Within ML-r²SCAN, AuNY2 (P63/mmc, no. 194) is found to have a predicted electronic band gap of 0.00 eV.
FH2MgRb (P4/mmm, no. 123) was studied in ML-r²SCAN, where its effective hole mass equals 0.82 m0.
A (111) slab of As8Co17 (Fm-3m, no. 225) was studied in ML-r²SCAN, where its surface energy γ equals 1.31 J/m2.
Within ML-r²SCAN, the interface between RhO2 and CdS(10-10) is found to have an interfacial energy γ of 0.21 J/m2.